These notes report only estimates from a machine-learned model of what the named methods would give, not calculations or measurements. Some random noise has been added.

If estimated HSE06 hybrid DFT is used for the complex formed by substitutional Se on the Ge site and substitutional B on the Si site (SeGe–BSi) in zincblende Si0.5Ge0.5 (F-43m, #216, modeled as an ordered alloy), the resulting binding energy of the complex for neutral pair from neutral constituents (positive means attraction) is 1.55 eV.
Estimated HSE06 hybrid DFT E_bind (> 0 is attractive) for neutral pair from neutral constituents for the Al-Se pair (Al_Ge–Se_Ge) in diamond-cubic Ge: 1.6 eV.
The estimated HSE06 hybrid DFT value of the binding energy (positive if they attract) (between neutral defects) for vanadium replacing Zn neighboring Cl at an interstitial site in ZnTe (F-43m) is 2.9 eV.
At the estimated r2SCAN meta-GGA level, the dopant segregation energy for boron on the Si sublattice at the buried interface of amorphous Si<sub>0.6</sub>Ca<sub>0.4</sub>O<sub>1.16</sub>N<sub>0.29</sub>-covered SiGe(001) (remark: an idealized interface; a learned potential made the glass) is about -0.16 eV.
Density functional theory with estimated r2SCAN meta-GGA puts the interfacial dopant segregation energy for an interstitial oxygen atom at the Si(111) face beneath a layer of TiAl<sub>2</sub> (remark: an idealized interface) at -0.44 eV.
Based on estimated r²SCAN+rVV10, the work of separation (relaxed separated slabs minus the joined interface, per unit area, with the impurity on its preferred side) for the TiN(001)/molybdenum disilicide-type WSi<sub>2</sub>(001) interface with 1.2e15 manganese atoms per square centimetre (remark: this method has passed no lab check, and failed one on pairs that react) is estimated at 4.3 J/m^2.
Based on estimated r2SCAN meta-GGA, the segregation energy for the S_i defect at the Re (hcp)/Si(110) interface (remark: an idealized interface) is estimated at -2.0 eV.
The estimated r²SCAN+rVV10 result for the work of adhesion (energy per area to part the interface into relaxed surfaces, leaving the impurity where the energy is lower) of fluorite-type CoSi<sub>2</sub>(111) coated with Sn(100), with 10.7 atoms/nm² of sulfur at the boundary (remark: this method has passed no lab check, and failed one on pairs that react) is 0.9 J/m^2.
